Within ML-DFT-r2SCAN, Mg3Ni5B6Ir10 (space group Pmma) is found to have a plasma frequency of 3.08 eV.
Within ML-DFT-r2SCAN, Fe6Co2Ni2Ag (space group P63/mmc) is found to have a plasma frequency of 5.63 eV.
Ba2ZnNi3Sb3Pd (space group Cm) was studied in ML-DFT-r2SCAN, where its plasma frequency equals 3.36 eV.
CoAgAu4Zr2 (space group I-42m) was studied in ML-DFT-r2SCAN, where its plasma frequency equals 2.95 eV.
Within ML-DFT-r2SCAN, Sc24Ta7CrCo32 (space group I4/mmm) is found to have a plasma frequency of 3.01 eV.
La3CSe2 (space group P63/mmc) was studied in ML-DFT-r2SCAN, where its plasma frequency equals 2.67 eV.
Within ML-DFT-r2SCAN, Ta3NbZn6Ni2Pd5 (space group Fd-3m) is found to have a plasma frequency of 2.48 eV.
Within ML-DFT-r2SCAN, Ir3Sn2Ge2 (space group C2/m) is found to have a plasma frequency of 4.46 eV.